Compound & Space group & Theory & Static k value \\
\hline
LuMg4AgSe2S4 & Cmmm & ML-r2SCAN+D4 & 19 \\
Ca4Ge3PdO12 & C2 & ML-r2SCANh & 13 \\
ordered Hg0.5Cd0.5Te & Pmc21 & ML-r2SCAN and r2SCAN+rVV10 & 15 \\
BaTe3 (barium tritelluride) & P-421m & ML-r2SCAN and r2SCAN+rVV10 & 20 \\
Mo4SnBa3O16 & P-4m2 & ML-r2SCAN & 14 \\
FeCoLi2O4 & R-3m & ML-r2SCAN+U and HSE06 & 16 \\
Cr2In2SiF12 & P-1 & ML-r2SCAN+U, with HSE06's ε∞ & 11 \\
ZrMgSr4N2O4 & Pnma & ML-r2SCAN & 18 \\